DyKO₂ (R3̄m), vacancy on the oxygen sublattice; ML-DD-RSH-CAM (remark: further charges may be stable; 4f levels left out); (1+/0) CTL above the VBM 5.46 eV
Zr₂₁.₇Al₁₁.₈Sc₂.₁O₆₄.₃ glass; ML-r2SCAN with HSE06's shift (remark: a learned potential made the glass; this method failed a lab check); estimated Tauc-plot optical bandgap 5.29 eV
Sr2IBrF2 (P4mm), (100) surface, from the bulk band edges; ML-HSE06 hybrid DFT; ionization potential 6.47 eV
O-terminated diamond(001)–platinum digermanide interface; ML-r2SCAN meta-GGA; γ_int -1.30 J/m2